Approximate values from a learned model for possibly hypothetical materials (not first-principles results).

Q: What does ML-DFT-r2SCAN give for hexagonal Al3Ba2Ga2Sr (space group P6_3/mmc)?
A: The visible light transmittance of a 10 nm film is 24 %.

Q: What does ML-DFT-r2SCAN give for monoclinic Ag2La2Se8Te (space group C2/m)?
A: The 33 component of the elastic stiffness tensor in Voigt notation is 71 GPa.